intermetallic Sr₃Sc₃In₂Pd (P6̄2m) by ML-r2SCAN => permittivity at 633 nm (ε1) -3.4